Calculated results with some random noise added

alpha-aluminum oxide (space group R-3c), Al-site Ga neighboring O-site N; approximate HSE (remark: Ga_Al–N_O(+4) may not be converged); transition level (3+/4+) above E_v 0.34 eV
orthorhombic hafnia (space group Pca2₁), O-site C neighboring O-site N; approximate HSE (remark: C_O–N_O(+5) may not be converged); transition level (3+/5+) above E_v 2.22 eV
monoclinic IGZO (space group P2/m), O-site N neighboring In-site W, long-range-ordered alloy; approximate HSE; double donor level (+/2+) above E_v 2.34 eV
gallium(III) nitride, Ga-site C neighboring an interstitial F atom; approximate HSE (remark: C_Ga–F_i can rearrange into a lower defect); donor level (0/+) above E_v 1.42 eV
zinc(II) oxide, Zn-site Ag neighboring an interstitial H atom; approximate HSE; donor level (0/+) above E_v 0.69 eV
gallium(III) arsenide, antisite Ga on the As sublattice neighboring Ga-site In; approximate HSE; acceptor level (-/0) above E_v 0.68 eV
zinc-blende GaSb (space group F-43m), Sb vacancy; approximate HSE (remark: v_Sb(-1) can rearrange into a lower defect; v_Sb(-2) can rearrange into a lower defect; v_Sb can rearrange into a lower defect; at or just beyond a band edge in HSE06); double acceptor level (2-/-) above E_v 0.51 eV
monoclinic ZrO2 (space group P21/c), C on O's site next to La on Zr's site; approximate HSE (remark: the host may rearrange around C_O–La_Zr(+5); C_O–La_Zr(+5) may not be converged); transition level (3+/5+) above E_v 3.1 eV
4H-silicon carbide, Si-site Mg neighboring C-site N; approximate HSE; acceptor level (-/0) above E_v 0.71 eV
zinc(II) selenide, zinc divacancy; approximate HSE (remark: v_Zn–v_Zn can rearrange into a lower defect); triple acceptor level (3-/2-) above E_v 1.68 eV
HfZrO4 (space group Pc), Ga on Hf's site next to W on Hf's site, an ordered alloy; approximate HSE (remark: some electrons of Ga_Hf–W_Hf(-4) may be the host's own; some electrons of Ga_Hf–W_Hf(-7) may be the host's own; Ga_Hf–W_Hf(-7) may not be converged; the host may rearrange around Ga_Hf–W_Hf(-7); a level of Ga_Hf–W_Hf may be missing); transition level (7-/4-) above E_v 5.62 eV
cubic carbon (space group Fd-3m), O at a substitutional site; approximate HSE; double donor level (+/2+) above E_v -0.04 eV
bixbyite scandia, Sc-site Zr neighboring Sc-site Zr; approximate HSE; transition level (0/2+) above E_v 4.29 eV
tetragonal hafnium orthosilicate (space group I4₁/amd), Si-site Al neighboring Hf-site Ti; approximate HSE; triple acceptor level (3-/2-) above E_v 6.79 eV